| crystal | symmetry | functional | remark | result |
|---|---|---|---|---|
| Os$_{2}$BaRb$_{2}$O$_{7}$ | I4/mmm, #139 | ML-r²SCAN shifted to the HSE06 gap | - | static electronic birefringence 0.34 |
| PbZnPt | P4/nmm, #129 | ML-r²SCAN | - | intensity reflection coefficient at 633 nm 68.3 % |
| AlMgTi$_{6}$ | P-6m2, #187 | ML-r²SCAN | - | intensity reflection coefficient at 650 nm 56.7 % |
| non-crystalline (HfO$_{2}$)$_{0.765}$(Na$_{2}$O)$_{0.117}$(B$_{2}$O$_{3}$)$_{0.117}$ | - | ML-r²SCAN+rVV10 | a learned potential made the glass | mean cationic coordination number ⟨CN⟩ 5.67 |